Surrogate-model predictions

estimated r2SCAN+rVV10 run on YbIn(111) [Pm-3m] grown on TiSi2(001) [Cmcm] finished: work of separation = 1.99 J/m²
estimated r2SCAN+rVV10 run on CdS(110) [F-43m] grown on Cu2S(101) [P43212] finished: work of separation = 0.58 J/m²
estimated r2SCAN+rVV10 run on Pm-3m TmTl(110) on P2/c ScNbO4(010) (remark: this method failed a lab check: work of separation) finished: work of separation = 1.64 J/m²
estimated r2SCAN+rVV10 run on GdInO3(10-10) [P63cm] grown on MgF2(110) [P42/mnm] finished: work of separation = 1.06 J/m²
estimated r2SCAN+rVV10 run on HfH2(101) [I4/mmm] grown on Nb3Sn(100) [Pm-3n] finished: work of separation = 2.54 J/m²
estimated r2SCAN+rVV10 run on Rh(111) on top of Y-terminated aluminium diboride-type YB2(0001) (remark: this method has passed no lab check, and failed one on pairs that react) finished: work of separation = 4.29 J/m²
estimated r2SCAN+rVV10 run on RuSi(100) [P213] grown on SnTe(100) [Fm-3m] finished: work of separation = 1.99 J/m²
estimated r2SCAN+rVV10 run on TaN(11-20) [P-62m] grown on Pd3Sn(100) [Pm-3m] finished: work of separation = 2.35 J/m²
estimated r2SCAN+rVV10 run on P42/mnm MoO2(100) on Pbca HfO2(010) (remark: this method failed a lab check: work of separation) finished: work of separation = 3.18 J/m²
estimated r2SCAN+rVV10 run on Pm-3m ScRh3(100) on P4/mmm MnAl(001) finished: work of separation = 5.71 J/m²
estimated r2SCAN+rVV10 run on I4/mmm Dy2O2Te(102) on I222 Ag2BaSnSe4(001) finished: work of separation = 0.54 J/m²
estimated r2SCAN+rVV10 run on KMgH3(100) [Pm-3m] grown on PtO2(010) [Pnnm] finished: work of separation = 0.67 J/m²